# A fitted model's guesses

amorphous SiO2-Ta2O5 (molar ratio 69.3:30.7) by ML-r2SCAN+rVV10 (remark: a learned potential made the glass) → volumetric mass density 4.75 g/cc
amorphous HfO2-TiO2-SiO2 (24 mol% TiO2 and 12 mol% SiO2, balance HfO2) by ML-r2SCAN+rVV10 (remark: a learned potential made the glass) → volumetric mass density 7.36 g/cc
amorphous Al66Si26Sr8 oxide by ML-r2SCAN+rVV10 (remark: a learned potential made the glass) → volumetric mass density 3.01 g/cc
amorphous Ni75W18Mo7 by ML-DFT-r2SCAN (remark: a learned potential made the glass) → volumetric mass density 11.79 g/cc
amorphous SiO2-Y2O3 (molar ratio 79.5:20.5) by ML-r2SCAN+rVV10 (remark: a learned potential made the glass) → volumetric mass density 3.37 g/cc
amorphous Bi2O3-Lu2O3-Al2O3 (35 mol% Lu2O3 and 10 mol% Al2O3, balance Bi2O3) by ML-r2SCAN+rVV10 (remark: a learned potential made the glass) → volumetric mass density 8.34 g/cc
amorphous Te75Sb13Ge12 by ML-r2SCAN+rVV10 (remark: a learned potential made the glass) → volumetric mass density 5.66 g/cc
amorphous Al79Si11La10 oxide by ML-r2SCAN+rVV10 (remark: a learned potential made the glass) → volumetric mass density 3.50 g/cc
amorphous Al53Nb33Ba8Si6 oxide by ML-r2SCAN+rVV10 (remark: a learned potential made the glass) → volumetric mass density 3.92 g/cc
amorphous As40Ge10Se50 by ML-r2SCAN+rVV10 (remark: a learned potential made the glass) → volumetric mass density 4.39 g/cc
amorphous GeO2-ZnO-WO3-Ta2O5 (molar ratio 44.1:30.8:22.6:2.6) by ML-r2SCAN+rVV10 (remark: a learned potential made the glass) → volumetric mass density 5.21 g/cc
amorphous B2O3-In2O3-SnO2 (molar ratio 53.3:37.1:9.5) by ML-r2SCAN+rVV10 (remark: a learned potential made the glass) → volumetric mass density 4.58 g/cc
amorphous WO3-ZrO2-Nb2O5-SiO2 (molar ratio 39.5:32.8:13:14.7) by ML-r2SCAN+rVV10 (remark: a learned potential made the glass) → volumetric mass density 4.76 g/cc
amorphous La2O3-P2O5-ZrO2-SiO2 (molar ratio 42:36.6:10.7:10.7) by ML-r2SCAN+rVV10 (remark: a learned potential made the glass) → volumetric mass density 4.70 g/cc
amorphous In2O3-GeO2-WO3 (molar ratio 39.9:47.6:12.6) by ML-r2SCAN+rVV10 (remark: a learned potential made the glass) → volumetric mass density 6.07 g/cc
amorphous GeO2-doped Ta2O5 (16.5 mol% GeO2) by ML-r2SCAN+rVV10 (remark: a learned potential made the glass) → volumetric mass density 7.19 g/cc